Ac3YSe3 [R3c, no. 161] by ML-r²SCAN → bulk modulus 58 GPa
Li6S7Te14 [P-3m1, no. 164], (0001) slab by ML-r2SCAN+rVV10 → work function 5.25 eV
interface of BaGe0.5Hf0.5O3 with AgTaO3 on a (001) LaSc0.5Lu0.5O3 substrate by an ML model of a dielectric-dependent hybrid + SOC (remark: this method failed a lab check) → electron barrier from the first layer into the second -2.17 eV
tetragonal TaRu(111)/trigonal SrMg2As2(10-11) by ML-r2SCAN+rVV10 with HSE06 band edges (remark: this method failed a lab check) → electron barrier 0.53 eV